Estimates, from a fitted model

For each compound: ML-estimated formation energy [eV per atom]; ML-estimated melting point [kelvin]; ML-estimated Debye temperature θ_D [kelvin]; ML-estimated bulk modulus K [GPa]; ML-estimated volume per atom [Å³ per atom]
Pr2GeI2 = -1.42 1400 160 26 36
Fe4S = -0.14 1300 310 140 12.5
Zr0.84Cd0.16O2 = -3.49 2200 510 180 11.9
NbBr3O = -1.53 580 150 16 27
Ti2NCl5 = -1.75 640 230 18 23
VSn3 = -0.07 1000 240 73 22
LiAg3Se2 = -0.44 1100 180 50 20
P4O3 = -1.19 590 290 15 17.8
RhSi2 = -0.50 1600 390 180 14.7
CsLi4I2Cl3 = -1.88 770 200 19 27
Ca2ZrO4 = -3.58 2500 560 130 13.2
Ce2MnAu3 = -0.66 1300 160 80 22
Dy11Ga3S21 = -2.03 1700 290 78 22
KSrLaHfF10 = -4.09 1200 310 57 14.8
Zr3O4 = -3.23 2300 540 190 12.3
La4MgO7 [C2/m] = -3.64 2300 400 130 14.7